Rough figures, taken from calculations and perturbed at random.

In approximate r2SCAN+rVV10 with HSE06 band edges, the valence band offset of SnSe2 with respect to Mo0.75W0.25S2 associated with W0.25Mo0.75S2/tin diselenide bilayer (remark: this method failed a lab check: barrier for holes) is about 0.09 eV.
The value we adopt for the approximate r2SCAN+rVV10 with HSE06 band edges valence band offset of Si with respect to La2Hf2O7 of a silicon (110)/lanthanum hafnate (110) junction is 3.24 eV.
The short answer is that the approximate HSE06 Ec − ε(2−/−) for V_Zn in sphalerite ZnSe is about 1.59 eV.
Next is zirconium trisulfide/PtTeSe bilayer, where approximate r2SCAN+rVV10 with HSE06 band edges puts the conduction band offset of ZrS3 with respect to PtTeSe at about -0.52 eV.
Density functional theory with approximate HSE06 puts the metastable Ec − ε(−/0) for a vacancy of O next to a vacancy of Zr in HfZrO4 (Pc, an ordered alloy) (remark: the host may rearrange around v_O–v_Zr(0)) at about 4.10 eV.
For migration of the Sn_Hf–V_Hf pair in polar orthorhombic HfO2 (q=-4) (remark: The r2SCAN search in the smaller supercell gave a path whose top lies 0.5 eV above this path's highest saddle in that same cell; The r2SCAN search in 96 sites also met a path whose top is at only about 2.2 eV), the approximate HSE06 energy at the top of the highest solute-atom jump is 2.64 eV.
